Approximate values from a learned model for possibly hypothetical materials (not calculations):

[ML-DFT-r2SCAN] orthorhombic CaPt2Zr2 (space group Amm2, No. 38): rigidity modulus = 37.4 GPa
[ML-RPBE] tetragonal CuDy2O (001) surface (space group P4/nmm, No. 129): *CO adsorption energy ΔE from RPBE = -1.27 eV
[ML-r²SCAN with hybrid band edges] amorphous Al0.7Sc0.3O1.5 on 4H-SiC (remark: a learned potential made the glass; this method failed a lab check): conduction band discontinuity (Al0.7Sc0.3O1.5 relative to 4H-SiC) = 1.12 eV
[ML-DFT-r2SCAN] rhombohedral Ge4Ir8Pd3Sc12 (space group R-3m, No. 166): rigidity modulus = 53 GPa
[ML-DFT-HSE06] monoclinic C3H9BF3P (space group P2_1/m, No. 11): predicted band gap = 7.92 eV
[an ML model of a dielectric-dependent hybrid + SOC] YSc0.75Ga0.25O3–CaTiO3 heterointerface on a (001) KTaO3 substrate (remark: this method failed a lab check): conduction band discontinuity ΔE_c (positive if higher in CaTiO3) = -2.74 eV
[ML-r²SCAN+rVV10] non-crystalline germanium-silicon (38 at.% Ge and 62 at.% Si, 2.215 g/cm3) (remark: a learned potential made the glass): Young modulus = 104 GPa
[ML-DFT-r2SCAN] Al4Ge3 (space group P2/m), (101) surface: electron work function = 4.38 eV
[ML-r²SCAN+rVV10] Hg7CaTe8 (space group F-43m), Hg and Ca on each other's sites, charge: 0: defect formation energy E_form of a closely spaced antisite pair = -0.06 eV
[ML-DFT-r2SCAN] tetragonal Be3CrMgO4Sn3 (space group P4/mmm, No. 123): formation energy = -1.58 eV atom⁻¹
[ML-DFT-r2SCAN] Ba3Al3AtO10 (space group P-1): predicted band gap = 2.73 eV
[ML-r²SCAN with hybrid band edges] DyN0.27O1.09 deposited on 1L MoSe2 (remark: a learned potential made the glass; this method failed a lab check; 4f levels left out): conduction band discontinuity (Dy1O1.09N0.27 relative to MoSe2) = 2.48 eV